1. K3NS2O6·H2O (P-1, no. 2): ML-HSE06 estimated VBM–CBM gap 6.91 eV
2. CaTaSbO6 (P-31c, no. 163): ML-HSE06 estimated VBM–CBM gap 4.89 eV
3. Pb3Hf2O7 (Cmc21): ML-DD-RSH-CAM with spin-orbit coupling estimated VBM–CBM gap 3.86 eV
4. Rb5(TiN2)3 (Im-3m, no. 229): ML-HSE06 estimated VBM–CBM gap 0.00 eV
5. Sc15Ta16BiO64 (C2, no. 5): ML-HSE06 estimated VBM–CBM gap 4.80 eV
6. P7H5FAs2S (P2_1/c, no. 14): ML-HSE06 estimated VBM–CBM gap 2.91 eV
7. RbLi2Bi3Se6 (C2/m, no. 12): ML-HSE06 estimated VBM–CBM gap 1.72 eV
8. Fr3NaSc3AlS8 (R-3m): ML-HSE06 with spin-orbit coupling estimated VBM–CBM gap 2.40 eV